Surrogate-model predictions

{"formula": "P21/m TiS3(001) on Ia-3 Sc2O3(110)", "xc": "ML-estimated r²SCAN+rVV10", "separation work [J m-2]": 0.59}
{"formula": "S-terminated 211 MAX-type Ti2SC (0001) with a Cd (0001) overlayer", "xc": "ML-estimated r²SCAN+rVV10", "remark": "this method has passed no lab check, and failed one on pairs that react", "ideal work of separation (W_sep) [J m-2]": 1.22}
{"formula": "Cmcm SrSn(010) on Pm-3m YbIn(111)", "xc": "ML-estimated r²SCAN+rVV10", "separation work [J m-2]": 1.24}
{"formula": "I4/mmm SrO2(001) on P-43m Cu3NbS4(100)", "xc": "ML-estimated r²SCAN+rVV10", "separation work [J m-2]": 0.6}
{"formula": "film of tetragonal MoO2 (101) on hexagonal BaAgSb (0001)", "xc": "ML-estimated r²SCAN+rVV10", "remark": "this method failed a lab check: work of separation", "separation work [J m-2]": 0.93}
{"formula": "film of cubic ZrIr3 (100) on cubic YSe (100)", "xc": "ML-estimated r²SCAN+rVV10", "separation work [J m-2]": 3.48}
{"formula": "film of TiSi2 (001) [Fddd] on AlB2-type YSi2 (10-10)", "xc": "ML-estimated r²SCAN+rVV10", "separation work [J m-2]": 2.24}
{"formula": "P63/mmc NiAs(10-10) on P42/mnm TiO2(100)", "xc": "ML-estimated r²SCAN+rVV10", "remark": "this method failed a lab check: work of separation", "separation work [J m-2]": 0.32}